A fitted model's guesses.

Calculations on a film of Sr(0001) (P63/mmc) on GaO2H(100) (Pnma) with ML-r2SCAN+rVV10 with HSE06 band edges (remark: this method failed a lab check) yield an n-type Schottky barrier height of 0.27 eV.

With ML-r²SCAN, we obtain for NbTiSi (P-62m) a bulk modulus B0 of 173 GPa.

Calculations on a Bi2TeO6(010) (Cmce)/CsGeI3(11-20) (R3m) stack with ML-r2SCAN+rVV10 with HSE06 band edges yield a valence band offset (film relative to the substrate) of -2.74 eV.

With ML-HSE, we obtain for MgEuH (Amm2) an estimated Eg of 0.00 eV.

Calculations on the Ca2Na2N (10-14) surface (R-3m) with ML-r²SCAN yield a surface energy σ of 0.38 J m⁻².

With ML-HSE, we obtain for ordered Ca10Te3.5Se3.5As2 (P213) an estimated Eg of 2.41 eV.

With ML-HSE, we obtain for the NdSF (001) surface (P4/nmm) (from the bulk band edges) (remark: 4f levels left out) an IP of 7.02 eV.

With ML-r2SCAN+rVV10, we obtain for Cu2NiSr2 (R-3m) a bare plasma frequency ωpl of 3.99 eV.